Estimates from a network trained on simulations for materials that may not exist

amorphous SiO2/HfO2 with an oxide layer of 75% B and 25% Tl / ML-DFT (r2SCAN) (remark: a learned potential made the glass; this method failed a lab check; the HfO2 is largely crystalline) / threshold voltage shift -0.65 V
amorphous SiO₂/HfO₂ with a mixed-oxide dipole layer (75% Te, 25% Be) / ML-DFT (r2SCAN) (remark: a learned potential made the glass; this method failed a lab check; the HfO2 is largely crystalline) / threshold voltage shift -0.71 V
amorphous SiO2/HfO2 with an oxide layer of 75% B and 25% Te / ML-DFT (r2SCAN) (remark: a learned potential made the glass; this method failed a lab check; the HfO2 is largely crystalline) / threshold voltage shift -0.57 V
amorphous SiO₂/HfO₂ with a mixed-oxide dipole layer (75% Sc, 25% Te) / ML-DFT (r2SCAN) (remark: a learned potential made the glass; this method failed a lab check; the HfO2 is largely crystalline) / threshold voltage shift -0.28 V
amorphous SiO₂/HfO₂ with a mixed-oxide dipole layer (75% Pa, 25% V) / ML-DFT (r2SCAN) (remark: a learned potential made the glass; this method failed a lab check; the HfO2 is largely crystalline) / threshold voltage shift -0.26 V
amorphous SiO₂/HfO₂ with a mixed-oxide dipole layer (50% Ce, 50% Sr) / ML-DFT (r2SCAN) (remark: a learned potential made the glass; this method failed a lab check; the HfO2 is largely crystalline) / threshold voltage shift -0.73 V
amorphous SiO₂/HfO₂ with a mixed-oxide dipole layer (50% Nd, 50% Ta) / ML-DFT (r2SCAN) (remark: a learned potential made the glass; this method failed a lab check; the HfO2 is largely crystalline) / threshold voltage shift -0.30 V
amorphous SiO2/HfO2 with an oxide layer of 50% In and 50% Y / ML-DFT (r2SCAN) (remark: a learned potential made the glass; this method failed a lab check; the HfO2 is largely crystalline) / threshold voltage shift -0.26 V